Surrogate-model predictions

{"compound": "cubic NbN (100) with a cubic VIr3 (100) overlayer", "method": "ML-estimated r2SCAN+rVV10", "work of separation [J/m²]": 3.86}
{"compound": "trigonal Ag2F (10-10) with an orthorhombic PtGe (001) overlayer", "method": "ML-estimated r2SCAN+rVV10", "work of separation [J/m²]": 1.83}